At the ML-r2SCAN with HSE06 band edges level, a Ge monovacancy in triclinic Ca2TiPdGe2O10 (space group P-1) (remark: further charges may be stable) shows an E(+/0) - E_VBM of 1.16 eV.

At the ML-r2SCAN+rVV10 level, amorphous Mg0.38In0.34Sn0.17W0.11O1.56 (remark: a learned potential made the glass) shows a Young modulus of 110 GPa.

According to ML-r2SCAN+rVV10 with HSE06 band edges, a calcium fluoride (110) (Fm-3m)/zinc cyanamide (110) (I-42d) junction has a valence band step from the substrate to the film of -2.89 eV.

According to ML-r2SCAN, the (01-11) trigonal Zr2N2Se surface (space group P-3m1) (from the bulk band edges) has an ionization potential of 5.06 eV.

At the ML-r2SCAN level, tetragonal Ti2VGa (space group P4/mmm) shows a direction-averaged coefficient of linear thermal expansion (CLTE) at 300 K of 9.3 10⁻⁶/K.

According to ML-HSE06, amorphous Si0.13As0.29Se0.58 (remark: a learned potential made the glass) has an estimated electronic band gap ignoring tail states of 2.46 eV.

According to ML-r2SCAN, orthorhombic Sr2GaSn3 (space group Fmmm) has a formation energy per atom of -0.52 eV/atom.

At the ML-r2SCAN level, cubic GeNiCu2 (space group Fm-3m) shows a resistivity ρ at 300 K of 9.4 μΩ cm.

According to ML-r2SCAN+rVV10 with HSE06 band edges, a ZrIr3(111) (Pm-3m) contact to strontium fluoride (111) (Fm-3m) (remark: this method failed a lab check) has an Ec − EF at the interface of 2.99 eV.

At the ML-r2SCAN+rVV10 level, the (10-11) hexagonal SrMo3Al3 surface (space group P63/m) shows a surface energy σ of 1.66 J/m^2.

According to ML-r2SCAN, the (01-11) surface of ZrPd2 (space group P-3m1) has a WF of 3.98 eV.

At the ML-r2SCAN level, rhombohedral Zn4S3Ge (space group R3m) shows a lattice contribution to the thermal conductivity at 300 K (directional average, single isotope per element, r2SCAN + BTE) of 11.7 W/m-K.